Fm3̄m Pd(100) on P4₂/mnm MgH₂(110), coincidence cell 4 by ML-r²SCAN+rVV10 with HSE06 band edges (remark: this method failed a lab check) => E_c − E_F at the interface 1.79 eV
Fm3̄m Rh(111) on P6₃/m Ca₅P₃O₁₂F(0001) by ML-r²SCAN+rVV10 with HSE06 band edges (remark: this method failed a lab check) => E_c − E_F at the interface 4.03 eV